Estimates, from a fitted model

ML-estimated room-temperature resistivity [μΩ cm]:
Ag0.2Zn0.8 (P6_3/mmc) is 8.3
CeCuSn3 is 51
Ca0.8Sr0.2Co1.664Ni0.206As2 (I4/mmm) is 79
ZrFeH is 73
CaCu1.674Ag0.186Sb2 (I4/mmm) is 40.3
Cr3NC is 110
CoMn2S4 (Fd-3m) is 927
PrSb3Se is 114
AlRh2Pb is 27.9
Eu3Ir4Al13 is 78
Mn(IrB)2 is 117
Fe2GaC is 90
Yb3As is 97
Ga4CoNi is 25.3
YPt2P is 77
BaCo2Ga9 is 26.1